# ML estimates (not calculations)

When monoclinic Ce3 La1 O2 S7 Tl4 (space group Cm, monoclinic) is calculated with ML-DFT-r2SCAN, the energy of formation is -1.9 eV/atom.

When cubic Co2 Cu3 Ir1 Ti2 (space group Pn-3m, cubic) is calculated with ML-DFT-r2SCAN, the energy of formation is -0.3 eV/atom.

When rhombohedral Ba1 O5 Ru1 (space group R-3c, rhombohedral) is calculated with ML-r2SCAN+U, the energy of formation is -1.4 eV/atom.

When orthorhombic Ba2 Cu1 S5 Sn1 (space group Cmc2_1, orthorhombic) is calculated with ML-r2SCAN+rVV10, the energy of formation is -1.3 eV/atom.

When Rb3Ga(PO4)2 (space group I4/mmm) is calculated with ML-r2SCAN+U, the energy of formation is -2.4 eV/atom.

When Na4SnGeBr2Cl6 (space group P1) is calculated with ML-r2SCAN+rVV10, the energy of formation is -1.6 eV/atom.

When Nb2V3Rh (space group R-3) is calculated with ML-DFT-r2SCAN, the energy of formation is -0.2 eV/atom.

We ran ML-DFT-r2SCAN on orthorhombic Al6 Pd1 Pt1 W4 Zr6 (space group Immm, orthorhombic) and found that its energy of formation is -0.5 eV/atom.

We ran ML-DFT-HSE06 on In2GaBO6 (space group R3m) and found that its energy of formation is -1.9 eV/atom.

We ran ML-DFT-r2SCAN on cubic La12 Si6 Zn1 (space group Im-3, cubic) and found that its energy of formation is -0.5 eV/atom.

When Ti3Co3TeP2 (space group P-62m) is calculated with ML-DFT-PBEsol, the energy of formation is -0.9 eV/atom.

We ran ML-r2SCAN+rVV10 on cubic As1 Tc2 V1 (space group Fm-3m, cubic) and found that its energy of formation is -0.3 eV/atom.